Estimated by a model fitted to DFT

I-4 trinickel phosphide (100)/Im-3m sodium(110)
functional: ML-predicted r2SCAN+rVV10
work of separation W_sep: 1.55 J/m2

P4/mmm NbRu(101)/P-3m1 platinum disulfide (0001)
functional: ML-predicted r2SCAN+rVV10
remark: this method failed a lab check: work of separation
work of separation W_sep: 2.33 J/m2

Ir(111) on B-ended ScB2(11−21) (aluminium diboride structure)
functional: ML-predicted r2SCAN+rVV10
remark: this method has passed no lab check, and failed one on pairs that react
work of separation W_sep: 5.27 J/m2

Pm-3m TbMg(100)/F-43m NiMnSb(100)
functional: ML-predicted r2SCAN+rVV10
work of separation W_sep: 3.19 J/m2

Fm-3m dirhodium phosphide (100)/I-4 Zr3Te(110)
functional: ML-predicted r2SCAN+rVV10
work of separation W_sep: 5.53 J/m2

R-3m RbDyS2(0001)/P-31m InSiTe3(0001)
functional: ML-predicted r2SCAN+rVV10
work of separation W_sep: 0.28 J/m2

Fd-3m YRh2(110)/C2/c bismuth vanadate (010)
functional: ML-predicted r2SCAN+rVV10
remark: this method failed a lab check: work of separation
work of separation W_sep: 2.35 J/m2

P6_3/mmc vanadium phosphide (10-10)/I-42d cadmium germanium arsenide (101)
functional: ML-predicted r2SCAN+rVV10
remark: this method failed a lab check: work of separation
work of separation W_sep: 1.03 J/m2

P-6m2 niobium nitride (10-11)/Fddd titanium digermanide (111)
functional: ML-predicted r2SCAN+rVV10
work of separation W_sep: 2.96 J/m2

Os(0001) on Ti2N(101) (anti-rutile structure)
functional: ML-predicted r2SCAN+rVV10
remark: this method has passed no lab check, and failed one on pairs that react
work of separation W_sep: 4.03 J/m2

I-42d silver aluminum telluride (101)/Pm-3m strontium titanate (110)
functional: ML-predicted r2SCAN+rVV10
work of separation W_sep: 0.98 J/m2

Cmcm SrSn(010) on Fm-3m ThO2(111)
functional: ML-predicted r2SCAN+rVV10
remark: this method failed a lab check: work of separation
work of separation W_sep: 0.61 J/m2

Cc Cu2SiSe3(010)/F-43m indium antimonide (100)
functional: ML-predicted r2SCAN+rVV10
work of separation W_sep: 0.52 J/m2

P-3m1 CaCd2As2(0001)/P6_3mc gallium nitride (11-20)
functional: ML-predicted r2SCAN+rVV10
work of separation W_sep: 1.06 J/m2

P6_3/mmc V2GaC(0001)/P-6m2 molybdenum monocarbide (10-11)
functional: ML-predicted r2SCAN+rVV10
work of separation W_sep: 4.89 J/m2

C2 Ni5Ge3(100) on Ccce AuSn4(010)
functional: ML-predicted r2SCAN+rVV10
work of separation W_sep: 2.36 J/m2

Fm-3m yttrium monoselenide (100)/F-43m aluminum antimonide (110)
functional: ML-predicted r2SCAN+rVV10
remark: this method failed a lab check: work of separation
work of separation W_sep: 0.82 J/m2

P6_3/mmc hafnium(10-11)/P6/mmm BaAg5(10-10)
functional: ML-predicted r2SCAN+rVV10
work of separation W_sep: 2.62 J/m2

P4/nmm SnO(001) on Immm Na2PtO2(001)
functional: ML-predicted r2SCAN+rVV10
work of separation W_sep: 0.35 J/m2

P42/mnm Ti2N(110) on P42/nmc Nb4O5(201)
functional: ML-predicted r2SCAN+rVV10
work of separation W_sep: 3.12 J/m2

P6_3/mmc rhodium monotelluride (10-10)/P-3m1 CaMg2Sb2(0001)
functional: ML-predicted r2SCAN+rVV10
remark: this method failed a lab check: work of separation
work of separation W_sep: 0.58 J/m2

Pm-3m MgAg(110)/Im-3m molybdenum(110)
functional: ML-predicted r2SCAN+rVV10
work of separation W_sep: 2.96 J/m2

R3m indium monoselenide (0001)/P4_2/mnm titanium dioxide (100)
functional: ML-predicted r2SCAN+rVV10
work of separation W_sep: 0.2 J/m2

Cmcm SrSn(111)/I-4 trinickel phosphide (110)
functional: ML-predicted r2SCAN+rVV10
work of separation W_sep: 1.7 J/m2